ML estimates for known or invented materials (not first-principles results).

Within ML-r²SCAN, rhombohedral ZnRhCo2Sc4 [R-3m] is found to have an ε2^inter(3 eV) of 11.2. Within ML-r²SCAN, trigonal Y2Co15Cu3Si14Au2 [P3m1] is found to have an ε2^inter(3 eV) of 12.4. La6NiIr2Pt [R3] was studied in ML-r²SCAN, where its ε2^inter(3 eV) equals 13.7. rhombohedral Ge5Sb3Te2O6 [R3m] was studied in ML-r2SCAN+rVV10, where its ε2^inter(3 eV) equals 7.8. orthorhombic Ga3Al2CaSr3Si [Pbcm] was studied in ML-r²SCAN, where its ε2^inter(3 eV) equals 13.6. Within ML-r²SCAN, Sc2HfMgN [P4/mmm] is found to have an ε2^inter(3 eV) of 11.7. Within ML-r2SCAN+rVV10, orthorhombic AuCa3Sr [Pmn21] is found to have an ε2^inter(3 eV) of 2.02. Within ML-r²SCAN, tetragonal ZnIr8 [I4/mmm] is found to have an ε2^inter(3 eV) of 18.8. tetragonal GaIn2Ba6 [P42/mnm] was studied in ML-r²SCAN, where its ε2^inter(3 eV) equals 5.71. tetragonal Co6Zn5YGe5 [I4/mmm] was studied in ML-r²SCAN, where its ε2^inter(3 eV) equals 13.4. Within ML-r²SCAN, orthorhombic Ni10Co3Al5Mn2Sc4 [Fmmm] is found to have an ε2^inter(3 eV) of 12.4. tetragonal Rh8Ni [I4/mmm] was studied in ML-r²SCAN, where its ε2^inter(3 eV) equals 15.6.